Surrogate-model predictions

Compound, Theory, W_sep [J m⁻²]
TiSi2(001) [Cmcm] on top of TiRu(100), ML-r2SCAN+rVV10, 4.5
Fm-3m Pb(111) on P63/mmc V2AlC(0001), ML-r2SCAN+rVV10, 2.8
Ni2In3(01-11) on top of ThTe(110), ML-r2SCAN+rVV10, 1.7
TbHg(100) on top of HfGe2(010), ML-r2SCAN+rVV10, 3.1